Machine-learning estimates, not calculations

film of LaCu2(0001) [P6/mmm] on Co(10-11) [P6_3/mmc] | estimated r2SCAN+rVV10 | work of separation 3.1 J m⁻²
film of Ag(100) [Fm-3m] on V3B4(001) [Immm] | estimated r2SCAN+rVV10 | work of separation 3.5 J m⁻²
R-3m B6O(10-11) on Pnma BaCO3(100) | estimated r2SCAN+rVV10 | work of separation 1.6 J m⁻²
film of LiGa(100) [Fd-3m] on YB4(001) [P4/mbm] | estimated r2SCAN+rVV10 | work of separation 2.6 J m⁻²
film of PdGa(111) [P2_13] on V3Sb(100) [Pm-3n] | estimated r2SCAN+rVV10 | work of separation 3.3 J m⁻²
Pm-3m TiRu(110) on P42/mnm TiO2(100) | estimated r2SCAN+rVV10 (remark: this method failed a lab check: work of separation) | work of separation 2.1 J m⁻²
film of Rh(100) [Fm-3m] on Zr5Al3C(10-10) [P6_3/mcm] | estimated r2SCAN+rVV10 | work of separation 5.6 J m⁻²
film of TaN(10-11) [P-62m] on Hf5Te4(110) [I4/m] | estimated r2SCAN+rVV10 | work of separation 1.7 J m⁻²